Estimates for ideal, clean interfaces

Calculations on hexagonal WC(112̄0)/hexagonal MoC(101̄0) with estimated r2SCAN+rVV10 yield a work of separation of 5.26 J/m².

Calculations on Fm-3m ThSe(100) on P212121 KAs(001) with estimated r2SCAN+rVV10 (remark: this method failed a lab check: work of separation) yield a work of separation of 0.26 J/m².

Calculations on Cmcm HfTe5(010) on I4/mmm Pr2O2Te(101) with estimated r2SCAN+rVV10 (remark: this method failed a lab check: work of separation) yield a work of separation of 0.5 J/m².

With estimated r2SCAN+rVV10, we obtain for cubic YPd₃(110)/L21 Co₂FeAl(110) a work of separation of 3.8 J/m².